Learned estimates of DFT results for materials that may not exist (not calculations).

We ran ML-HSE06 on a learned potential's paths on V_O migration in cubic PbSrO₃ (#221) (ion charge: -2, path: the easiest) and found that its migration barrier is 0.4 eV.
We ran ML-r2SCAN on La2MnIn8Au (Cmcm) and found that its shear modulus is 29 GPa.
We ran an ML model of a dielectric-dependent hybrid with spin–orbit coupling on the KTaₓNb₁₋ₓO₃ (x = 0.25)/KTaₓSb₁₋ₓO₃ (x = 0.5) interface, coherently strained to (001)-oriented SrHf₀.₇₅Ti₀.₂₅O₃ (remark: this method failed a lab check) and found that its hole barrier from the first layer into the second is 0.5 eV.
When triclinic C₂₄H₃₀Cl₂N₆Pd (#2) is calculated with ML-HSE06, the predicted band gap is 3.8 eV.